Machine-learning estimates for possibly hypothetical materials

[ML-r2SCAN+rVV10] monolayer PtTe2 on Cd(0001): unrelaxed work of adhesion = 0.57 J m⁻²
[ML-r2SCAN+rVV10] titanium (0001)–monolayer bismuth selenide interface: unrelaxed work of adhesion = 5.69 J m⁻²
[ML-r2SCAN+rVV10] lead (111)–monolayer titanium trisulfide interface: unrelaxed work of adhesion = 0.50 J m⁻²
[ML-r2SCAN+rVV10] bismuth (0001)–monolayer molybdenum ditelluride interface: unrelaxed work of adhesion = 0.30 J m⁻²
[ML-r2SCAN+rVV10] monolayer phosphorene on Rh(100): unrelaxed work of adhesion = 4.76 J m⁻²
[ML-r2SCAN+rVV10] tantalum (111)–monolayer germanium monosulfide interface: unrelaxed work of adhesion = 5.94 J m⁻²
[ML-r2SCAN+rVV10] copper (110)–monolayer molybdenum disulfide interface: unrelaxed work of adhesion = 1.13 J m⁻²
[ML-r2SCAN+rVV10] monolayer PbI2 on PdBi2: unrelaxed work of adhesion = 0.22 J m⁻²
[ML-r2SCAN+rVV10] indium (001)–monolayer zirconium triselenide interface: unrelaxed work of adhesion = 0.81 J m⁻²
[ML-r2SCAN+rVV10] monolayer MoTe2 on NiAl(110): unrelaxed work of adhesion = 0.78 J m⁻²
[ML-r2SCAN+rVV10] iridium (111)–monolayer tungsten disulfide interface: unrelaxed work of adhesion = 1.19 J m⁻²
[ML-r2SCAN+rVV10] antimony (01-12)–monolayer germanium monosulfide interface: unrelaxed work of adhesion = 0.40 J m⁻²
[ML-r2SCAN+rVV10] rhodium (111)–monolayer molybdenum ditelluride interface: unrelaxed work of adhesion = 1.68 J m⁻²
[ML-r2SCAN+rVV10] molybdenum disilicide (110)–monolayer zirconium diselenide interface: unrelaxed work of adhesion = 0.90 J m⁻²
[ML-r2SCAN+rVV10] aluminum (110)–monolayer bismuth selenide interface: unrelaxed work of adhesion = 1.12 J m⁻²
[ML-r2SCAN+rVV10] niobium disulfide–monolayer molybdenum ditelluride interface: unrelaxed work of adhesion = 0.37 J m⁻²
[ML-r2SCAN+rVV10] monolayer SnSe on NbS2: unrelaxed work of adhesion = 0.49 J m⁻²
[ML-r2SCAN+rVV10] titanium ditelluride–monolayer hafnium disulfide interface: unrelaxed work of adhesion = 0.25 J m⁻²
[ML-r2SCAN+rVV10] iridium (100)–monolayer platinum disulfide interface: unrelaxed work of adhesion = 2.19 J m⁻²
[ML-r2SCAN+rVV10] bismuth (01-12)–monolayer zirconium diselenide interface: unrelaxed work of adhesion = 0.37 J m⁻²
[ML-r2SCAN+rVV10] vanadium ditelluride–monolayer platinum disulfide interface: unrelaxed work of adhesion = 0.29 J m⁻²
[ML-r2SCAN+rVV10] cadmium (10-10)–monolayer bismuth oxyiodide interface: unrelaxed work of adhesion = 0.30 J m⁻²
[ML-r2SCAN+rVV10] aluminum (100)–monolayer MoSSe (S side down) interface: unrelaxed work of adhesion = 0.49 J m⁻²
[ML-r2SCAN+rVV10] molybdenum (110)–monolayer molybdenum disulfide interface: unrelaxed work of adhesion = 1.93 J m⁻²
[ML-r2SCAN+rVV10] monolayer GaS on IrTe2: unrelaxed work of adhesion = 0.24 J m⁻²
[ML-r2SCAN+rVV10] purple plague (111)–monolayer gallium(II) sulfide interface: unrelaxed work of adhesion = 0.32 J m⁻²
[ML-r2SCAN+rVV10] yttrium (0001)–monolayer α-In2Se3 (tetrahedral indium down) interface: unrelaxed work of adhesion = 5.78 J m⁻²
[ML-r2SCAN+rVV10] Td-WTe2–monolayer MoSi2N4 interface: unrelaxed work of adhesion = 0.26 J m⁻²
[ML-r2SCAN+rVV10] zinc (10-10)–monolayer lead iodide interface: unrelaxed work of adhesion = 0.25 J m⁻²
[ML-r2SCAN+rVV10] silver (111)–monolayer MoSi2N4 interface: unrelaxed work of adhesion = 0.45 J m⁻²
[ML-r2SCAN+rVV10] Ti3C2Cl2–monolayer bismuth oxybromide interface: unrelaxed work of adhesion = 0.22 J m⁻²
[ML-r2SCAN+rVV10] copper (111)–monolayer tin monoxide interface: unrelaxed work of adhesion = 1.25 J m⁻²